Estimated by a model fitted to DFT

* 4H-carborundum, platinum substitutional on carbon paired with a vanadium substitutional on silicon: ML-estimated HSE06 hybrid DFT association energy for Pt_C (q = +2) + vanadium_Si (q = +1) → (Pt_C-vanadium_Si) (q = +3) (energy cost of separating the pair) 0.69 eV
* polar orthorhombic hafnium(IV) oxide [Pca21, orthorhombic], indium substitutional on hafnium paired with a strontium substitutional on hafnium: ML-HSE06 hybrid DFT association energy for In_Hf (q = -1) + Sr_Hf (q = 0) → (In_Hf-Sr_Hf) (q = -1) (energy cost of separating the pair) 0.46 eV
* wurtzite aluminium nitride [P63mc, hexagonal], iodine substitutional on nitrogen paired with an aluminum monovacancy: ML-predicted HSE06 hybrid DFT association energy for I_N (q = +2) + V_Al (q = 0) → (I_N-V_Al) (q = +2) (energy cost of separating the pair) 3.6 eV
* alpha-aluminum(III) oxide [R-3c, rhombohedral], manganese substitutional on aluminum paired with an aluminum monovacancy: ML-predicted HSE06 hybrid DFT association energy for Mn_Al (q = +1) + V_Al (q = 0) → (Mn_Al-V_Al) (q = +1) (energy cost of separating the pair) 1.28 eV